Surrogate-model predictions for real and hypothetical materials (not simulated directly)

## aluminum zirconium silicon oxide glass (Al₀.₆₂Zr₀.₃Si₀.₀₈O₁.₆₉)
ML-r²SCAN with HSE06's shift results
remark: a learned potential made the glass; this method failed a lab check
estimated Tauc gap: 5.54 eV

## SrTe₂O₆ (P312, No. 149)
ML-r2SCAN results
mean electron effective mass: 1.01 m_e

## Ni₇O₁₀ (nickel oxide) (P2/m, No. 10)
ML-r²SCAN+U and HSE06 results
electronic permittivity: 6.57

## Sm₄Y₂Mg₃Ga₃ intermetallic (F4̄3m, No. 216), (100) surface
ML-r2SCAN results
work function: 3.27 eV